Surrogate-model predictions

YZn(111) on a Ca<sub>4</sub>As<sub>2</sub>O(101) substrate; estimated r2SCAN+rVV10 (remark: this method failed a lab check: work of separation); work of separation 1.43 J m⁻²
Cu(111)/MoSi<sub>2</sub>(110) (molybdenum disilicide type) interface; estimated r2SCAN+rVV10 (remark: this method has passed no lab check, and failed one on pairs that react); work of separation 3.29 J m⁻²
P63/mmc Li3As(10-10) on Pmn21 Cu2HgSiSe4(010); estimated r2SCAN+rVV10; work of separation 0.48 J m⁻²
P63/mmc V2AlC(10-10) on P63/mmc WSe2(0001); estimated r2SCAN+rVV10 (remark: this method failed a lab check: work of separation); work of separation 0.5 J m⁻²
P4/mbm Nb3B2(111) on Pm-3m SmRh(100); estimated r2SCAN+rVV10; work of separation 4.69 J m⁻²
YGa<sub>2</sub>(11-20) on a Na(110) substrate; estimated r2SCAN+rVV10; work of separation 1.18 J m⁻²
ThNi<sub>2</sub>(10-10) on a ScSi(010) substrate; estimated r2SCAN+rVV10; work of separation 4.08 J m⁻²
TiN(001)/B-ended Mo<sub>2</sub>B(001) (CuAl2 type) interface; estimated r2SCAN+rVV10 (remark: this method has passed no lab check, and failed one on pairs that react); work of separation 2.23 J m⁻²